Surrogate-model predictions

{"compound": "4H-SiC", "system": "F_C-K_i", "method": "ML-HSE", "remark": "shallow levels aren't counted", "(3+/2+) CTL below the CBM [eV]": 2.74}
{"compound": "ordered ferroelectric HfZrO4", "system": "interstitial copper (Cu_i) diffusion, charge state +1", "method": "ML-predicted r²SCAN", "migration barrier [eV]": 1.27}
{"compound": "α-quartz SiO2", "space_group": "P3221, trigonal", "system": "Cu_Si-Hf_Si", "method": "ML-estimated HSE", "pairing energy (neutral defects, positive if bound) [eV]": 0.79}
{"compound": "cubic Y2O3", "system": "O_Y-Zn_Y", "method": "ML-HSE", "pairing energy (Fermi level at the conduction band minimum, positive if bound) [eV]": -1.44}
{"compound": "Ge", "system": "Ge_i-Na_i", "method": "ML-predicted HSE", "pairing energy (Ge_i[0] + Na_i[+] + 2 e⁻ → (Ge_i-Na_i)[-], positive if bound) [eV]": 0.5}
{"compound": "bixbyite In2O3", "space_group": "Ia-3", "system": "S on O's site next to Si on In's site", "method": "ML-estimated HSE", "pairing energy (S_O[6+] + Si_In[+] → (S_O-Si_In)[7+], positive if bound) [eV]": -0.03}
{"compound": "alpha-Al2O3", "space_group": "R-3c, rhombohedral", "system": "Sb_Al-Zr_Al", "method": "estimated HSE", "remark": "shallow levels aren't counted", "(+/0) CTL above the VBM [eV]": 5.88}
{"compound": "monoclinic HfO2", "system": "Sn_Hf-N_i", "method": "ML-estimated HSE", "pairing energy (neutral defects, positive if bound) [eV]": 0.17}
{"compound": "AlAs (aluminum arsenide)", "system": "aluminum vacancy paired with a vanadium interstitial", "method": "ML-estimated HSE", "pairing energy (neutral defects, positive if bound) [eV]": 3.28}
{"compound": "beta-Ga2O3", "system": "Lu_Ga-P_Ga", "method": "ML-HSE", "remark": "shallow levels aren't counted", "(2+/0) CTL above the VBM [eV]": 3.62}
{"compound": "α-SnO", "space_group": "P4/nmm", "system": "C on O's site next to Ti on Sn's site", "method": "ML-estimated HSE", "pairing energy (C_O[4+] + Ti_Sn[0] → (C_O-Ti_Sn)[4+], positive if bound) [eV]": 0.46}
{"compound": "Si", "system": "B_Si-S_Si", "method": "ML-HSE", "pairing energy (Fermi level at the valence band maximum, positive if bound) [eV]": 0.8}